Estimated by a model fitted to DFT

Within ML-r2SCAN, vacancy-mediated Re_Zn (V_Zn partner) [0] in zinc-blende ZnSe is found to have a kinetic barrier to long-range diffusion of 1.92 eV. The +3 state of interstitial Lu atoms in Al2O3 (θ-phase) was studied in ML-predicted r2SCAN, where its migration barrier equals 1.44 eV. As migration by the interstitial mechanism in ZnS in F-43m (zinc-blende, charge 0) was studied in ML-r2SCAN, where its migration enthalpy equals 0.7 eV. Within ML-predicted r2SCAN, As_int in the +1 charge state in HfO2 (polar orthorhombic) is found to have a long-range migration barrier of 1.32 eV.